- C3H6N4O3 in C2/c, (22-1) surface: ML-r2SCAN+rVV10 γ_surf 0.23 J/m²
- Ca4SnSe2O3 in P-1, (1-10) surface: ML-DFT (r2SCAN) γ_surf 0.47 J/m²
- molybdenum titanium nitride (Mo3TiN4) in #65, (100) surface plane: ML-DFT (r2SCAN) γ_surf 1.47 J/m²
- lead samarium zirconium oxide (PbSm2ZrO7) in #13, (001) surface plane: ML-DFT (r2SCAN) γ_surf 1.15 J/m²
- palladium boride (Pd2B) in #160, (0001) surface plane: ML-r2SCAN+rVV10 γ_surf 1.81 J/m²
- Mg-Zr-Ru compound Mg5Zr5Ru6 in #38, (010) surface plane: ML-DFT (r2SCAN) γ_surf 1.23 J/m²
- titanium arsenide (TiAs4) in #2, (10-1) surface plane: ML-DFT (r2SCAN) γ_surf 0.51 J/m²
- LaAg2TeO6 in #14, (11-1) surface plane: ML-DFT (r2SCAN) γ_surf 0.71 J/m²
- YZr2F11 in Ibam, (123) surface: ML-DFT (r2SCAN) γ_surf 0.59 J/m²
- Rh-Pt-Cu compound RhPt2Cu in #123, (001) surface plane: ML-DFT (r2SCAN) γ_surf 2.05 J/m²
- Pd-Fe-Ga compound PdFeGa2 in #139, (213) surface plane: ML-r2SCAN+rVV10 γ_surf 1.51 J/m²
- GeS in #36, (010) surface plane: ML-r2SCAN+rVV10 γ_surf 0.20 J/m²
- Y-Ni-Au compound YNiAu in #63, (011) surface plane: ML-DFT (r2SCAN) γ_surf 1.26 J/m²
- RaPd2Ga in Fm-3m, (100) surface: ML-DFT (r2SCAN) γ_surf 0.46 J/m²
- KBa3HfV3N12 in #2, (010) surface plane: ML-DFT (r2SCAN) γ_surf 0.53 J/m²
- vanadium nickel silicide (V2Ni5Si) in #55, (041) surface plane: ML-DFT (r2SCAN) γ_surf 2.13 J/m²